Compound; Symmetry; Case; Theory; Remark; Result
amorphous Ti67Hf25Si8 oxide; -; -; ML-r2SCAN with HSE06's shift; "a learned potential made the glass; this method failed a lab check"; estimated E_Tauc 4.15 eV
N; Fd3̄m, No. 227; temp. 300 K; ML-r²SCAN; -; lattice thermal conductivity κ_pure of isotopically pure material 34 W/m·K
HgBeTe₂; P4̄m2, No. 115; temp. 300 K; ML-r2SCAN+rVV10; -; lattice thermal conductivity κ_pure of isotopically pure material 2.60 W/m·K
MoTe₂ monolayer/PdBi₂ interface; -; -; ML-r2SCAN+rVV10 with HSE06 band edges; this method failed a lab check; ΦBn 0.37 eV
Sc8Ru2Al; Imm2; Al and Ru on each other's sites, charge: 0; ML-r²SCAN; -; site-exchange energy for two neighboring atoms 0.41 eV
Ba2GaVO6; P21/c; -; ML-r²SCAN; without LO-TO splitting; highest Γ-point phonon frequency 777 cm^-1
ZnSc₂O₄ spinel; -; temp. 300 K; ML-r2SCAN+U; -; lattice thermal conductivity κ_pure of isotopically pure material 15.3 W/m·K
SrZr(PO₄)₂; P1̄, No. 2; La incorporated on the Sr sublattice; ML-DD-RSH-CAM; further charges may be stable; (0/−1) level relative to the valence band maximum 7.53 eV
CsSi₆Ge₃BiP₁₂; Pm, No. 6; -; ML-r²SCAN; -; ΔHf -0.19 eV per atom
Th₂TiO₆(131); Fddd, No. 70; -; ML-r²SCAN; -; ionization potential (IP) 6.44 eV
Tl₂HfO₃; F4̄3m, No. 216; -; ML-HSE; -; ε∞ 4.54
Nb3Au2 on InP(001); -; -; ML-r2SCAN with HSE06 band edges; this method failed a lab check; ΦBn 0.37 eV